Surrogate-model predictions

surrogate HSE06 gives phosphorus on the gallium site paired with sulfur replacing an arsenic atom in zinc-blende GaAs a binding energy when E_F lies at the conduction band's bottom of 0.84 eV. ML-predicted HSE06 predicts that As on O's site next to Ta on Si's site in orthorhombic Si2N2O has a binding energy with pair and constituents neutral of 3.27 eV. surrogate HSE06 predicts that the Br_Si-O_i pair in 4H-SiC has a neutral complex dissociation energy of 2.26 eV. estimated HSE06 predicts that a vacancy of O next to interstitial Li in monoclinic HfO2 has a binding energy of the pair in charge state +3 of -0.17 eV. ML-HSE06 gives a nearest-neighbor pair of S on the O site and substitutional La on the Ga sublattice in beta-Ga2O3 a binding energy of the complex formed via La_Ga(0) + S_O(0) → La_Ga–S_O(0) of -0.24 eV. estimated HSE06 gives N on Si's site next to interstitial Mn in diamond cubic Si a binding energy of the neutral pair of 2.29 eV. estimated HSE06 gives a nearest-neighbor pair of a Li interstitial and I on the O site in alpha-Al2O3 (R-3c) a defect-pair binding energy for I_O(+3) + Li_i(+1) → I_O–Li_i(+4) of -0.59 eV. estimated HSE06 predicts that Cu on the Ga sublattice next to the Be-on-Ga substitution in wurtzite GaN has a binding energy of the complex formed via Be_Ga(0) + Cu_Ga(0) → Be_Ga–Cu_Ga(0) of 0.47 eV. surrogate HSE06 gives W in place of one Al atom beside a B_Al substitution in wurtzite AlN a binding energy for E_F pinned at the conduction band's bottom of 0.55 eV. ML-HSE06 gives Ti at a site normally held by Hf in the first coordination shell of the W_Zr substitutional defect in HfZrO4 (Pc) (an ordered alloy) a complex binding energy for total charge -1 of 0.1 eV. ML-predicted HSE06 gives a nearest-neighbor pair of substitutional O on the S sublattice and an Ag_Mo substitution in bulk 2H-MoS2 a binding energy (positive if they attract) (Ag_Mo(0) + O_S(0) → Ag_Mo–O_S(0)) of 0.47 eV. ML-predicted HSE06 predicts that Li at an interstitial site and an interstitial Co atom side by side in bulk 2H-WS2 has an energy released by the reaction Co_i(+1) + Li_i(+1) → Co_i–Li_i(+2) of -0.4 eV. surrogate HSE06 gives F on O's site next to Ni on Zr's site in monoclinic ZrO2 (P21/c) a binding energy for F_O(+1) + Ni_Zr(0) → F_O–Ni_Zr(+1) of 0.26 eV. ML-HSE06 gives interstitial Cu next to interstitial Ti in anatase (TiO2) a Fermi-level-dependent binding energy at the host's own trapped hole's level of -0.74 eV. ML-estimated HSE06 predicts that Be on In's site next to interstitial O in InGaZnO4 (P2/m) (an ordered alloy) has a fixed-charge binding energy (q = +2) of 1.17 eV.